Estimates, from a fitted model

Columns: ML-estimated room-temperature resistivity [μΩ cm]; ML-estimated volume modulus [GPa]; ML-estimated room-temperature thermal conductivity [W m⁻¹ K⁻¹]
RhC = 85 253 28.1
LuSiPd2 = 79 143 11.4
Yb$_3$Si$_7$ (Cmmm) = 45.8 89 19.2
V$_4$Ir$_2$O = 249 268 6.0
Sr$_2$Mg$_3$Al = 53 31.6 11.1
Mn$_5$SiGa$_2$ = 157 111 8.0
Rb$_5$Cs$_3$Se = 43.4 3.04 8.7
CaCo4P12 (Im-3) = 269 147 9.1
Cu12Sb4Te13 = 361 36.1 1.31
Ta$_3$Ir$_4$Sn$_{13}$ = 107 119 8.5
ZrYbTiTaNbC$_5$ = 71 226 16.1
Gd$_4$Nb$_7$C$_4$ = 76 130 16.6
SmScIn$_3$ = 42.6 65 19.1
SmCd4Ge2Ni = 41.5 75 18.8
Cr$_2$NiTe$_4$ (C2/m) = 499 48.8 1.58
GdInNi$_2$ = 43.0 92 20.1
SrCu2P2 = 48.4 80 17.3
Ba$_3$P = 120 12.5 3.99
Ca$_3$Ag$_4$Ge$_{13}$ = 62 67 13.2
Y$_3$Ir$_4$Sn$_{13}$ = 82 101 10.6
Zn0.03Co0.97Te1.88 = 78 81 11.8
GdCo$_3$C = 155 158 8.9
DyNi₂Ge = 89 122 10.8
Zn2Cu5 = 4.52 126 165